# Properties predicted by machine learning

orthorhombic Zr2PtSi (space group Amm2); ML-r2SCAN meta-GGA; interband part of Im ε(ω) at a photon energy of 5 eV 10
Ba3YCo3Cu8Pd9 (space group P6/mmm); ML-r2SCAN meta-GGA; interband part of Im ε(ω) at a photon energy of 5 eV 5.2
cubic CaRuIrZr2 (space group Fm-3); ML-r2SCAN meta-GGA; interband part of Im ε(ω) at a photon energy of 5 eV 10
Ga3S4 (space group Cmmm); ML-r2SCAN meta-GGA; interband part of Im ε(ω) at a photon energy of 5 eV 9
orthorhombic Ca2ScPt7P3 (space group Immm); ML-r2SCAN meta-GGA; interband part of Im ε(ω) at a photon energy of 5 eV 7.1
orthorhombic Co15Sn4Te (space group Cmm2); ML-r2SCAN meta-GGA; interband part of Im ε(ω) at a photon energy of 5 eV 7.7
orthorhombic Sc6MnRh5 (space group Immm); ML-r2SCAN meta-GGA; interband part of Im ε(ω) at a photon energy of 5 eV 13
La3Al3Pt (space group Imm2); ML-r2SCAN meta-GGA; interband part of Im ε(ω) at a photon energy of 5 eV 7.6
trigonal Y3Pd2Ir (space group P-3m1); ML-r2SCAN meta-GGA; interband part of Im ε(ω) at a photon energy of 5 eV 11
cubic Mn2CoSi (space group F-43m); ML-r2SCAN meta-GGA; interband part of Im ε(ω) at a photon energy of 5 eV 10
triclinic TmOs2Si2 (space group P1); ML-r2SCAN meta-GGA; interband part of Im ε(ω) at a photon energy of 5 eV 10
Cu2Te3 (space group R-3m); ML-r²SCAN+rVV10; interband part of Im ε(ω) at a photon energy of 5 eV 5.1